Surrogate-model predictions

compound; functional; remark; ideal work of separation [J/m2]
Pm-3n Mo3Ge(100) on Pm-3m Ni3Ge(100); estimated r²SCAN+rVV10; -; 5.23
Fm-3m Cu(111) on F-43m VFeSb(100); estimated r²SCAN+rVV10; this method failed a lab check: work of separation; 2.56
Pbca HfO2(010) on Pnma Sr3SiO(010); estimated r²SCAN+rVV10; -; 2.07
P42/m La2Pd2O5(110) on Fd-3m ZnAl2O4(111); estimated r²SCAN+rVV10; -; 2.96
film of Sc5Si3(10-10) (P6_3/mcm) on CdTe(110) (F-43m); estimated r²SCAN+rVV10; this method failed a lab check: work of separation; 1.53
film of MoSi2(001) (I4/mmm) on Ta4AlC3(0001) (P6_3/mmc); estimated r²SCAN+rVV10; -; 4.5
film of TiSe(10-10) (P6_3/mmc) on InF3(10-14) (R-3c); estimated r²SCAN+rVV10; this method failed a lab check: work of separation; 1.46
film of YRh2(100) (Fd-3m) on Na3AgO2(001) (Ibam); estimated r²SCAN+rVV10; this method failed a lab check: work of separation; 2.13